{"compound": "Li2Cu2(SeO4)3", "space_group": "R-3m", "system": "interstitial O", "method": "ML-r2SCAN with HSE06 band edges", "remark": "further charges may be stable", "(−1/0) level relative to the valence band maximum [eV]": 2.53}
{"compound": "O8SiTi3", "space_group": "C222", "system": "missing Si atom", "method": "ML-HSE06", "remark": "further charges may be stable", "(0/+1) level relative to the valence band maximum [eV]": 1.24}
{"compound": "interface between zinc(0001) and Zr-terminated calcium zirconate (010)", "method": "ML-r2SCAN+rVV10 with HSE06 band edges", "electron injection barrier [eV]": 2.07}
{"compound": "AlNS2Cl6", "space_group": "P21/m", "method": "ML-r2SCAN and r2SCAN+rVV10", "static relative permittivity": 4.86}
{"compound": "CrP2O6", "space_group": "F-43m", "method": "ML-HSE06", "ε∞": 2.35}
{"compound": "interface between CuZn(110) and potassium tantalate (110)", "method": "ML-r2SCAN+rVV10 with HSE06 band edges", "electron injection barrier [eV]": -0.34}
{"compound": "NaPuF5", "space_group": "P-1", "method": "ML-PBEsol+U", "ε∞": 2.44}
{"compound": "amorphous Ti64Se26Zn10 oxide", "method": "ML-r2SCAN", "remark": "a learned potential made the glass", "εs": 21.8}